Values estimated by a neural network for known or invented materials (not simulated directly).

Calculations on the (001) surface of Zn2Si2SbP3 (space group C2) (from the bulk band edges) with ML-DFT-HSE06 yield an IP of 4.93 eV. Calculations on a Mo$_3$Ga/6H-SiC(000$\bar{1}$) stack with ML-DFT-r2SCAN yield an energy per unit interface area of 2.17 J/m^2.